Crystal; Space group; Case; Theory; Energy to exchange two nearby atoms [eV]
CuZn2P3; No. 44; Cu–Zn antisite pair, charge: 0; ML-DFT (r2SCAN); 0.14